Machine-learning estimates, not calculations

## K2MgH4(001) [I4/mmm]/RuS2(100) [Pa-3] interface
ML-estimated r²SCAN+rVV10 results
work of separation: 0.51 J m-2

## Nb3B2(110) [P4/mbm]/Ni3P(101) [I-4] interface
ML-estimated r²SCAN+rVV10 results
work of separation: 4.51 J m-2

## SrCuAs(10-12) [P63/mmc]/CdS(110) [F-43m] interface
ML-estimated r²SCAN+rVV10 results
work of separation: 1.31 J m-2

## P63/mmc C(0001) on Cmcm TaB(001)
ML-estimated r²SCAN+rVV10 results
work of separation: 1.11 J m-2